Estimated by a model fitted to DFT

Calculations on a pair made of aluminum-site strontium and aluminum-site barium in α-Al₂O₃ (R3̄c, No. 167) with estimated HSE06 hybrid DFT yield a binding energy for Ba_Al⁻ + Sr_Al⁻ ⇌ (Ba_Al-Sr_Al)²⁻ (positive if bound) of 0.07 eV. Calculations on carbon diffusing interstitially in ZnTe (F4̄3m, No. 216) (zinc-blende, doubly negative) with ML-estimated r2SCAN meta-GGA yield a migration barrier of 0.81 eV. With estimated HSE06 hybrid DFT, we obtain for a pair made of the vanadium interstitial and gallium-site magnesium in GaSb-I a binding energy for Mg_Ga⁻ + vanadiumᵢ⁺ ⇌ (Mg_Ga-vanadiumᵢ)⁰ (positive if bound) of 0.45 eV. Calculations on C on Ti's site next to a vacancy of Ti in tetragonal SrTiO3 (I4/mcm) with ML-estimated HSE06 hybrid DFT (remark: shallow levels aren't counted) yield a (0/4−) defect level above the top of the valence band of 1.22 eV. With estimated HSE06 hybrid DFT, we obtain for a pair made of gallium-site molybdenum and nitrogen-site chlorine in α-GaN a binding energy for Cl_N²⁺ + Mo_Ga⁺ ⇌ (Cl_N-Mo_Ga)³⁺ (positive if bound) of -0.77 eV. With ML-predicted r2SCAN meta-GGA, we obtain for palladium diffusing interstitially in Sc₂O₃ (Ia3̄, No. 206) (bixbyite, doubly positive) a migration barrier of 1.89 eV. With estimated HSE06 hybrid DFT, we obtain for a pair made of an oxygen-site vacancy and hafnium-site aluminum in zircon-type HfSiO₄ (remark: shallow levels aren't counted) a (3−/4−) defect level above the top of the valence band of 7.11 eV. With ML-HSE06 hybrid DFT, we obtain for a pair made of the beryllium interstitial and silicon-site zinc in α-quartz SiO₂ (P3₂21, No. 154) a binding energy for Zn_Si⁻ + Beᵢ²⁺ ⇌ (Zn_Si-Beᵢ)⁺ (positive if bound) of 3.69 eV. With ML-HSE06 hybrid DFT, we obtain for a pair made of the chromium interstitial and gallium-site hafnium in β-Ga₂O₃ a binding energy for Hf_Ga⁺ + Crᵢ⁰ ⇌ (Hf_Ga-Crᵢ)⁺ (positive if bound) of 0.13 eV. Calculations on a pair made of the chromium interstitial and silicon-site lanthanum in 4H-SiC (P6₃mc, No. 186) with ML-HSE06 hybrid DFT (remark: shallow levels aren't counted) yield a (0/−) defect level above the top of the valence band of 2.97 eV. With ML-predicted HSE06 hybrid DFT, we obtain for ruthenium diffusing interstitially in InP (F4̄3m, No. 216) (zinc-blende, net charge 0) a migration barrier of 1 eV. With surrogate HSE06 hybrid DFT, we obtain for a pair made of the nickel interstitial and hafnium-site silver in m-HfO₂ a binding energy for neutral pair from neutral constituents (positive if bound) of 5.33 eV. Calculations on Be on Si's site next to Lu on Si's site in β-Si3N4 (P63/m) with ML-estimated HSE06 hybrid DFT (remark: shallow levels aren't counted) yield a (0/−) defect level above the top of the valence band of 1.03 eV. With ML-HSE06 hybrid DFT, we obtain for C on As's site next to P on Al's site in zinc-blende AlAs (F-43m) a binding energy for C_As⁻ + P_Al⁺ ⇌ (C_As-P_Al)⁰ (positive if bound) of 0.64 eV. Calculations on a pair made of a magnesium-site vacancy and magnesium-site lanthanum in MgO (Fm3̄m, No. 225) with ML-estimated HSE06 hybrid DFT yield a binding energy for neutral pair from neutral constituents (positive if bound) of 6.75 eV. With ML-predicted HSE06 hybrid DFT, we obtain for a pair made of zirconium-site tungsten and zirconium-site magnesium in zircon-type ZrSiO₄ a binding energy for Fermi level in the middle of the gap (positive if bound) of 1.11 eV. Calculations on zirconium diffusing interstitially in GaAs (F4̄3m, No. 216) (zinc-blende, net charge +4) with ML-HSE06 hybrid DFT yield a migration barrier of 2.36 eV. With estimated HSE06 hybrid DFT, we obtain for a pair made of gallium-site sodium and indium-site lutetium in InGaZnO₄ (P2/m, No. 10) (chemically ordered alloy) (remark: shallow levels aren't counted) a (0/−) defect level below the bottom of the conduction band of 2.2 eV. With surrogate HSE06 hybrid DFT, we obtain for a pair made of substitutional gold and substitutional gold in diamond cubic Si (Fd3̄m, No. 227) a binding energy for Au_Si⁻ + Au_Si⁰ ⇌ (Au_Si-Au_Si)⁻ (positive if bound) of 1.57 eV. Calculations on a pair made of a nitrogen interstitial and aluminum-site strontium in 2H-AlN with ML-predicted HSE06 hybrid DFT (remark: shallow levels aren't counted) yield a (2+/+) defect level above the top of the valence band of 1.05 eV. With ML-estimated HSE06 hybrid DFT, we obtain for a pair made of indium-site yttrium and indium-site magnesium in bixbyite In₂O₃ (Ia3̄, No. 206) a binding energy for Mg_In⁰ + Y_In⁰ ⇌ (Mg_In-Y_In)⁰ (positive if bound) of 0.1 eV. With surrogate HSE06 hybrid DFT, we obtain for a pair made of the iron interstitial and silicon-site phosphorus in zinc-blende Si₀.₅Ge₀.₅ (F4̄3m, No. 216) (chemically ordered alloy) a binding energy for P_Si⁺ + Feᵢ⁺ ⇌ (P_Si-Feᵢ)²⁺ (positive if bound) of -0.32 eV. With ML-HSE06 hybrid DFT, we obtain for a pair made of zirconium-site strontium and oxygen-site phosphorus in ordered Hf₀.₅Zr₀.₅O₂ (Pc, No. 7) (chemically ordered alloy) (remark: shallow levels aren't counted) a (5+/3+) defect level above the top of the valence band of 1.68 eV. Calculations on interstitial K next to interstitial Mn in C (Fd-3m) with ML-predicted HSE06 hybrid DFT yield a binding energy for Kᵢ⁺ + Mnᵢ²⁺ ⇌ (Kᵢ-Mnᵢ)³⁺ (positive if bound) of -1.18 eV.